Properties predicted by machine learning for known or invented materials (not simulated directly)

compound; method; remark; unrelaxed W_ad [J m-2]
Lu3Hf on amorphous Al2O3; ML-DFT-r2SCAN; a learned potential made the glass; 4.26
largely disordered Zr gate on amorphous Al2O3, interfacial oxygen 7 nm⁻²; ML-DFT-r2SCAN; a learned potential made the glass; 2.60
crystalline TiPtN2 gate on amorphous Al2O3, interfacial oxygen 7 nm⁻²; ML-DFT-r2SCAN; a learned potential made the glass; 3.15
Pt3La gate on amorphous ZrO2; ML-DFT-r2SCAN; a learned potential made the glass; 2.52
InNb gate on amorphous Al2O3; ML-DFT-r2SCAN; a learned potential made the glass; 0.52
Cu3Mo gate on amorphous HfO2; ML-DFT-r2SCAN; a learned potential made the glass; 1.41
crystalline Nb3TiN4 on amorphous HfSiO4; ML-DFT-r2SCAN; a learned potential made the glass; 1.07
Cu3Ni gate on amorphous Al2O3; ML-DFT-r2SCAN; a learned potential made the glass; 1.20
Al3Sr gate on amorphous HfO2; ML-DFT-r2SCAN; a learned potential made the glass; 1.93
crystalline MoAlN2 gate on amorphous Al2O3, interfacial oxygen 2 nm⁻²; ML-DFT-r2SCAN; a learned potential made the glass; 3.25
Cu3Hf gate on amorphous SiO2; ML-DFT-r2SCAN; a learned potential made the glass; 0.96
Ag3Ba gate on amorphous Al2O3; ML-DFT-r2SCAN; a learned potential made the glass; 1.42
crystalline TaW gate on amorphous ZrO2; ML-DFT-r2SCAN; a learned potential made the glass; 3.58
crystalline TiMgN2 gate on amorphous HfO2; ML-DFT-r2SCAN; a learned potential made the glass; 2.23
Sb3Be on amorphous HfO2; ML-DFT-r2SCAN; a learned potential made the glass; 1.55
PbRe gate on amorphous HfO2; ML-DFT-r2SCAN; a learned potential made the glass; 0.23